Output of a DFT surrogate for real and hypothetical materials:

Compound, Space group, Case, Functional, Remark, Result
Ni2CaBaN2, P-4m2, -, ML-HSE, -, estimated band gap 0.0 eV
Au2TbCa2As2(10-11) slab, R-3m, -, ML-r²SCAN, -, surface energy 0.7 J/m2
Ga2Fe5Cu3Ge6Sb11, P-1, -, ML-r²SCAN, -, bulk modulus 80 GPa
CsSi2BO6, I41/acd, -, ML-r²SCAN, -, mean electron mass 0.5 m_e
CoMoB metallic glass (atomic ratio Co:Mo:B = 80:8:12), -, -, ML-r²SCAN, a learned potential made the glass; the modulus is about 15% above a fully relaxed glass's, Young's modulus 169 GPa
GaO, P63/mmc, substitutional Br impurity at the O site (BrO), ML-r²SCAN+rVV10 with HSE06 band edges, further charges may be stable, transition level above valence band (+1/0) 2.4 eV
amorphous Al42Y37Sr18Ti3 oxide, -, -, ML-r²SCAN+rVV10, a learned potential made the glass, formation energy -3.5 eV/atom
Y3Pt on amorphous HfO2 with 7 O/nm² between them, -, -, ML-r²SCAN, a learned potential made the glass, unrelaxed work of separation 3.7 J/m²
LaGaTe2, P21/m, -, ML-r²SCAN, -, electronic permittivity by r2SCAN 14
Ru2ErRa3O9, P63/m, -, ML-r²SCAN, without LO-TO splitting, top optical phonon 764 cm-1
Pnma PtSi(100) on F-43m CdS(100), -, -, ML-r²SCAN+rVV10 with HSE06 band edges, this method failed a lab check, electron barrier 0.5 eV
Ra3Se2S, P-3m1, at 300 K, ML-r²SCAN+rVV10, -, isotopically pure lattice thermal conductivity 4 W/(m K)
Al3Rh2Pd(10-11) slab, P6/mmm, -, ML-r²SCAN, -, surface energy 1.9 J/m2
MoGdO5, P21/c, -, ML-r²SCAN, -, mean electron mass 5 m_e
Ca3MgPa2N6, C2/m, -, ML-r²SCAN+rVV10, -, estimated band gap 1.8 eV
Ga2YK3S6, C2/m, -, ML-r²SCAN+rVV10, -, mean electron mass 0.5 m_e